Task: estimate the ML-HSE06 + SOC result for Al0.125Ga0.875As0.8125Sb0.1875/In0.375Al0.625As0.875Sb0.125, (001) orientation, at the in-plane lattice constant of Zn0.625Cd0.375Se (remark: this method failed a lab check).
Answer: band offset VBM(first layer) − VBM(second layer) 0.26 eV

Task: estimate the ML-r²SCAN result for GdSb5O12 (R-3m) (remark: without LO-TO splitting).
Answer: maximum zone-center phonon frequency (no LO-TO splitting) 813 cm^-1

Task: estimate the ML-r²SCAN result for SrLa8Al2In3Sn7 (Cmcm, no. 63).
Answer: E_f -0.81 eV per atom

Q: What does ML-r2SCAN+rVV10 give for non-crystalline Zr0.91Ca0.09OxNy (N/(N+O) = 0.57) (remark: a learned potential made the glass)?
A: The E-modulus is 141 GPa.

Q: What does ML-r2SCAN+rVV10 give for Ca(001) on NiSi(210) (remark: this method failed a lab check)?
A: The interface separation energy is 2.33 J/m2.

Q: What does ML-r2SCAN+rVV10 with HSE06 band edges give for the ScAl3C3(0001)/Zn2SnO4(001) [spinel (100)] interface?
A: The band offset VBM(film) − VBM(substrate) is 2.92 eV.

Task: estimate the ML-r2SCAN with HSE06 band edges result for a vacancy on the Ag sublattice (v_{Ag}) in Ag7VS6 (Pc, no. 7) (under the most favorable growth conditions for the defect) (remark: further charges may be stable).
Answer: defect formation enthalpy with the Fermi energy at midgap 0.30 eV

Q: What does an ML model of a dielectric-dependent hybrid + SOC give for β-(Al0.75Ga0.25)2O3/β-(Al0.625Ga0.375)2O3, (010) orientation, at the in-plane lattice constant of β-Ga2O3 (remark: this method failed a lab check)?
A: The band offset CBM(second layer) − CBM(first layer) is -0.17 eV.

Q: What does ML-r2SCAN+D3 give for non-crystalline As12S59Sb29 (remark: a learned potential made the glass)?
A: The formation energy per atom (ΔEf) is -0.17 eV per atom.

Q: What does ML-r²SCAN give for FeP3Se6 (10-10) (P-31c, no. 163)?
A: The specific surface energy is 0.14 J/m2.

Task: estimate the ML-r²SCAN result for Cs4HfO4 (P-1, no. 2).
Answer: shear modulus μ 8.5 GPa

Q: What does ML-r2SCAN+rVV10 give for Ir(111) on W-terminated W2B(001) (remark: this method failed a lab check)?
A: The interface separation energy is 6.35 J/m2.

Task: estimate the ML-r2SCAN+rVV10 result for Pm2Ti8InTe11 (Pmmm, no. 47) (remark: 4f levels left out).
Answer: predicted band gap 0.00 eV

Task: estimate the ML-r²SCAN result for BaCuSn2 (Cmcm, no. 63).
Answer: electron-phonon resistivity at 300 K 31.7 μΩ-cm

Q: What does ML-r²SCAN give for CuCoTe6 (R-3, no. 148)?
A: The E_f is 0.01 eV per atom.

Q: What does ML-r²SCAN give for LiAc3Mn2O9 (01-11) (P-3m1, no. 164)?
A: The specific surface energy is 1.32 J/m2.

Task: estimate the ML-HSE06 result for α-Zn3V2O8 (021) (from the bulk band edges).
Answer: E_vac − E_VBM 8.60 eV

Q: What does ML-r2SCAN+rVV10 give for K(111) on TiIr3(100) (remark: this method failed a lab check)?
A: The work of separation per unit area is 1.56 J/m2.

Q: What does an ML model of the study of a defect (r2SCAN, against HSE06's band edges) give for Te at the I position (TeI) in Ca2AsI (R-3m, no. 166) (remark: further charges may be stable)?
A: The defect formation energy at mid-gap under the most favorable growth conditions is -0.02 eV.

Q: What does ML-r²SCAN give for the (100) surface of Hf6Ta10Ir4O45 (P2/m) (from the bulk band edges)?
A: The E_vac − E_VBM is 6.29 eV.

Task: estimate the ML-r2SCAN with HSE06 band edges result for Cu2As in contact with F-terminated diamond(110) (remark: this method failed a lab check).
Answer: electron Schottky barrier 0.97 eV

Q: What does ML-r²SCAN give for NaScZrO4 (101) (Pnma, no. 62)?
A: The E_vac − E_VBM is 5.29 eV.

Task: estimate the ML model of the study of a defect (r2SCAN, against HSE06's band edges, with one trapped carrier's self-interaction removed) result for Ca at the Mn position (CaMn) in CuMn8Zn6AlSe16 (I-42m, no. 121) (remark: further charges may be stable).
Answer: defect formation energy at mid-gap under the most favorable growth conditions 0.78 eV

Task: estimate the ML-r²SCAN result for Tc in an hcp Co matrix (T = 650 K).
Answer: free energy of grain boundary segregation -0.22 eV

Q: What does ML-r2SCAN+rVV10 give for the CoAsS3 homobilayer (remark: this method failed a lab check)?
A: The separation energy per unit area is 0.347 J/m2.

Task: estimate the ML-r²SCAN result for Rb3PO4 (010) (Pnma, no. 62) (from the bulk band edges).
Answer: E_vac − E_VBM 3.75 eV

Task: estimate the ML-r²SCAN result for non-crystalline Ga20Ge44S36 (remark: a learned potential made the glass).
Answer: static dielectric constant 18.2

Task: estimate the ML-r2SCAN+rVV10 result for BaAlBO4 (Cm, no. 8).
Answer: E_f -3.14 eV per atom

Task: estimate the ML-r²SCAN result for Bi2CaPdO6 (P2_1/c, no. 14).
Answer: predicted band gap 1.28 eV

Q: What does ML-r²SCAN give for CaTiN2 (100) (I-42d, no. 122)?
A: The E_vac − E_VBM is 3.10 eV.

Q: What does ML-HSE06 give for Sr3Ti2Ge4O15 (112) (P2_1/c, no. 14) (from the bulk band edges)?
A: The E_vac − E_VBM is 8.05 eV.

Task: estimate the ML-r2SCAN+rVV10 result for CdBeTe2 (P3m1, no. 156).
Answer: bulk modulus B0 49.6 GPa